These calculated values have been blurred a little, so none is exact

approximate HSE06 run on wurtzite GaN, complex of the As-on-N substitution and the Be_Ga substitutional defect at nearest-neighbour separation (remark: As_N–Be_Ga can rearrange into a lower defect) finished: binding energy associated with As_N(0) + Be_Ga(-1) → As_N–Be_Ga(-1) = 0.33 eV
approximate HSE06 run on C (Fd-3m), interstitial C next to interstitial C finished: energy gain upon C_i(0) + C_i(0) → C_i–C_i(0) = 6.83 eV
approximate HSE06 run on sphalerite (ZnS), complex of the Cl_S substitutional defect and one Ag atom in place of a host Zn atom at nearest-neighbour separation finished: binding energy for all-neutral constituents = 3.2 eV
approximate HSE06 run on monoclinic HfO2, complex of a single S atom replacing O and Ta occupying one Hf site at nearest-neighbour separation (remark: S_O–Ta_Hf(+5) may not be converged; the host may rearrange around S_O–Ta_Hf(+5); a level of S_O–Ta_Hf may be missing) finished: binding energy associated with S_O(+4) + Ta_Hf(+1) → S_O–Ta_Hf(+5) = -0.61 eV
approximate HSE06 run on wurtzite AlN, 1NN complex of substitutional Zn on the Al site with a single Zn atom replacing Al finished: neutral binding energy = -0.12 eV
approximate HSE06 run on α-Al2O3, Ca_Al-Y_Al pair finished: reaction energy gain for Ca_Al(-1) + Y_Al(0) → Ca_Al–Y_Al(-1) = 0.02 eV
approximate HSE06 run on wurtzite BeO, Li_Be substitutional defect as a nearest neighbour of F on the O sublattice finished: fixed-charge binding energy (q = +1) = 0.62 eV
approximate HSE06 run on zircon, ZrSiO4, 1NN complex of P occupying one Si site with one P atom in place of a host Si atom finished: pair binding energy at total charge -2 = -0.07 eV
approximate HSE06 run on monoclinic ZrO2, N occupying one O site adjacent to Ti occupying one Zr site finished: binding energy (attraction positive) for N_O(+2) + Ti_Zr(0) → N_O–Ti_Zr(+2) = 0.82 eV
approximate HSE06 run on bixbyite In2O3, 1NN complex of N substituting for O with the O vacancy (remark: the host may rearrange around N_O–v_O(+4)) finished: energy gain upon N_O(+2) + v_O(+2) → N_O–v_O(+4) = -0.54 eV
approximate HSE06 run on 4H-SiC, Sc_Si-V_C complex finished: fixed-charge binding energy for Sc_Si(-1) + v_C(-1) → Sc_Si–v_C(-2) = 1.94 eV
approximate HSE06 run on beta-Ga2O3, Fe on Ga's site next to Sn on Ga's site finished: charge-neutral pair binding energy = 1.23 eV
approximate HSE06 run on zinc-blende GaAs, nearest-neighbour pair of Si substituting for Ga and a single As atom replacing Ga finished: binding energy (positive if they attract) (As_Ga(+1) + Si_Ga(+1) → As_Ga–Si_Ga(+2)) = -0.11 eV
approximate HSE06 run on crystalline InGaZnO4, with Ga and Zn ordered in rows, F on the O sublattice paired with the N-on-O substitution at nearest-neighbour distance finished: binding energy for F_O(+1) + N_O(0) → F_O–N_O(+1) = 0.22 eV
approximate HSE06 run on CuAu-I ordered InGaAs2, Te on As's site next to Te on As's site, an ordered alloy finished: binding energy of the complex formed via Te_As(+1) + Te_As(+1) → Te_As–Te_As(+2) = -0.27 eV
approximate HSE06 run on wurtzite ZnO, Al on Zn's site next to a vacancy of O finished: binding energy (Fermi level at the valence band's top) = -0.83 eV
approximate HSE06 run on zinc-blende ZnSe, Al on Zn's site next to a vacancy of Zn (remark: the host may rearrange around Al_Zn–v_Zn(+1)) finished: binding energy (positive if they attract) (Al_Zn(+1) + v_Zn(0) → Al_Zn–v_Zn(+1)) = -0.03 eV
approximate HSE06 run on silicon, vacancy left by a missing Si atom directly beside Ga at a site normally held by Si finished: binding energy (positive if they attract) (Ga_Si(-1) + v_Si(+2) → Ga_Si–v_Si(+1)) = 1.87 eV
approximate HSE06 run on alpha-quartz SiO2, Hf_Si-O_i pair finished: binding energy (positive if they attract) (Hf_Si(0) + O_i(0) → Hf_Si–O_i(0)) = 0.47 eV
approximate HSE06 run on cubic BN, nearest-neighbor pair of S in place of one N atom and a S_N substitution finished: binding energy with pair and constituents neutral = 0.37 eV
approximate HSE06 run on sinoite (Si2N2O), aluminum replacing a silicon atom next to oxygen substituting for nitrogen (remark: the host may rearrange around Al_Si–O_N(-2); some electrons of O_N(-3) may be the host's own) finished: binding energy with the Fermi level at the conduction band's bottom = -0.85 eV
approximate HSE06 run on beta-Si3N4 (P63/m), C_Si-H_i pair finished: neutral complex dissociation energy = 1.82 eV
approximate HSE06 run on quartz-type GeO2, Al on Ge's site next to F on O's site (remark: Al_Ge–F_O(-2) is lower with its parts further apart) finished: energy released by the reaction Al_Ge(-1) + F_O(-1) → Al_Ge–F_O(-2) = -1.12 eV
approximate HSE06 run on rock-salt MgO, substitutional Ga on the Mg site and the Mg monovacancy side by side finished: energy released by the reaction Ga_Mg(-1) + v_Mg(-2) → Ga_Mg–v_Mg(-3) = -0.67 eV
approximate HSE06 run on cubic Sc2O3 (Ia-3), Si-on-Sc substitution and the V_O defect side by side finished: binding energy for all-neutral constituents = 1.42 eV
approximate HSE06 run on molybdenite (MoS2) (P63/mmc), selenium on the sulfur site beside a N_S substitution finished: binding energy (positive if they attract) (between neutral defects) = 0.19 eV
approximate HSE06 run on zinc-blende InP (F-43m), Be occupying one In site as a nearest neighbour of Cd substituting for In (remark: the host may rearrange around Be_In–Cd_In(0)) finished: binding energy for E_F pinned at the valence band's top = 0.41 eV
approximate HSE06 run on HfZrO4 (Pc), W_Hf-V_Hf complex, an ordered alloy (remark: W_Hf–v_Hf(-4) may not be converged; W_Hf–v_Hf can rearrange into a lower defect; v_Hf can rearrange into a lower defect; a level of W_Hf–v_Hf may be missing) finished: pair binding energy (W_Hf(0) + v_Hf(-4) → W_Hf–v_Hf(-4)) = 0.38 eV